Estimates for ideal, clean interfaces

Q: What does ML-predicted r2SCAN+rVV10 give for a TiAlN2 (001) [rock salt (100)]/Nd2S3 (101) junction (remark: this method failed a lab check: work of separation)?
A: The ideal work of separation is 0.99 J m-2.

Task: estimate the ML-predicted r2SCAN+rVV10 result for Ir(001) on Hf-ended HfB2(0001) (aluminium diboride structure) (remark: this method has passed no lab check, and failed one on pairs that react).
Answer: ideal work of separation 7.08 J m-2

Task: estimate the ML-predicted r2SCAN+rVV10 result for a NbSe2 (0001)/PdSb2 (111) junction.
Answer: ideal work of separation 1.15 J m-2

Q: What does ML-predicted r2SCAN+rVV10 give for a PdSb2 (110)/tetragonal YSi2 (101) junction?
A: The ideal work of separation is 1.92 J m-2.

Task: estimate the ML-predicted r2SCAN+rVV10 result for an YGe3 (001)/InN (0001)A junction (remark: this method failed a lab check: work of separation).
Answer: ideal work of separation 2.22 J m-2

Q: What does ML-predicted r2SCAN+rVV10 give for Pm-3m Sr3SnO(100) on P6/mmm ThNi2(10-11)?
A: The ideal work of separation is 1.68 J m-2.

Task: estimate the ML-predicted r2SCAN+rVV10 result for C2/c BiVO4(010) on P21/m TiS3(001).
Answer: ideal work of separation 0.28 J m-2

Task: estimate the ML-predicted r2SCAN+rVV10 result for a cubic C (100)/KNiF3 (100) junction.
Answer: ideal work of separation 1.69 J m-2

Task: estimate the ML-predicted r2SCAN+rVV10 result for an Ir3Si (110)/TiP2S6 (100) junction (remark: this method failed a lab check: work of separation).
Answer: ideal work of separation 1.93 J m-2

Q: What does ML-predicted r2SCAN+rVV10 give for a HfIr3 (110)/perovskite CaSnO3 (010) junction (remark: this method failed a lab check: work of separation)?
A: The ideal work of separation is 3.12 J m-2.

Task: estimate the ML-predicted r2SCAN+rVV10 result for I41/amd LuVO4(100) on P42/nmc ZrO2(101).
Answer: ideal work of separation 1.42 J m-2

Q: What does ML-predicted r2SCAN+rVV10 give for a Cu (111)/Sr2PdO3 (001) junction (remark: this method failed a lab check: work of separation)?
A: The ideal work of separation is 0.84 J m-2.

Task: estimate the ML-predicted r2SCAN+rVV10 result for a film of TiAl (101) on HfN (001) (rock salt structure) (remark: this method has passed no lab check, and failed one on pairs that react).
Answer: ideal work of separation 2.56 J m-2

Task: estimate the ML-predicted r2SCAN+rVV10 result for Pnma PtSi(101) on Fm-3m Ca(111).
Answer: ideal work of separation 2.72 J m-2

Q: What does ML-predicted r2SCAN+rVV10 give for a ZrSe3 (001)/BaSiN2 (010) junction?
A: The ideal work of separation is 0.64 J m-2.

Q: What does ML-predicted r2SCAN+rVV10 give for a PtSe2 (0001)/Ni3P (100) junction?
A: The ideal work of separation is 1.37 J m-2.

Task: estimate the ML-predicted r2SCAN+rVV10 result for a B13C2 (01-12)/TlCl (100) junction (remark: this method failed a lab check: work of separation).
Answer: ideal work of separation 0.75 J m-2

Task: estimate the ML-predicted r2SCAN+rVV10 result for a PtGe2 (110)/Ag2F (10-10) junction.
Answer: ideal work of separation 1.61 J m-2

Task: estimate the ML-predicted r2SCAN+rVV10 result for a Pt (100)/CoGa3 (100) junction.
Answer: ideal work of separation 4.44 J m-2

Q: What does ML-predicted r2SCAN+rVV10 give for a B13C2 (0001)/NiS (10-11) junction?
A: The ideal work of separation is 3.01 J m-2.

Task: estimate the ML-predicted r2SCAN+rVV10 result for R-3 CaSnF6(11-20) on P63/mmc WSe2(0001).
Answer: ideal work of separation 0.17 J m-2

Q: What does ML-predicted r2SCAN+rVV10 give for Pm-3n V3Si(110) on Fd-3m ZrW2(110)?
A: The ideal work of separation is 5.77 J m-2.

Q: What does ML-predicted r2SCAN+rVV10 give for an AgInS2 (101)/TlErS2 (0001) junction?
A: The ideal work of separation is 0.26 J m-2.

Q: What does ML-predicted r2SCAN+rVV10 give for I4/mmm In(110) on Pbcn AlTaO4(010) (remark: this method failed a lab check: work of separation)?
A: The ideal work of separation is 0.54 J m-2.

Q: What does ML-predicted r2SCAN+rVV10 give for a Pt (110)/tetragonal YSi2 (001) junction?
A: The ideal work of separation is 4.97 J m-2.

Q: What does ML-predicted r2SCAN+rVV10 give for I4/mcm Ta2Ni(211) on C2/m NbAs2(20-1)?
A: The ideal work of separation is 3.64 J m-2.

Task: estimate the ML-predicted r2SCAN+rVV10 result for a PtSi (011)/YbHg (111) junction.
Answer: ideal work of separation 2.33 J m-2

Q: What does ML-predicted r2SCAN+rVV10 give for a SiC (111)B [F-43m]/tetragonal HfO2 (101) junction?
A: The ideal work of separation is 2.67 J m-2.

Task: estimate the ML-predicted r2SCAN+rVV10 result for Pm-3m Ni3Si(110) on R-3m SrCN2(01-12) (remark: this method failed a lab check: work of separation).
Answer: ideal work of separation 1.22 J m-2

Q: What does ML-predicted r2SCAN+rVV10 give for P63/mmc ZrNi3(10-10) on C2/m TaAs2(20-1)?
A: The ideal work of separation is 3.5 J m-2.

Q: What does ML-predicted r2SCAN+rVV10 give for a Fe2B (101)/ferroelectric orthorhombic ZrO2 (100) junction (remark: this method failed a lab check: work of separation)?
A: The ideal work of separation is 1.49 J m-2.

Q: What does ML-predicted r2SCAN+rVV10 give for a NbAs (001)/NdS2 (100) junction (remark: this method failed a lab check: work of separation)?
A: The ideal work of separation is 1.98 J m-2.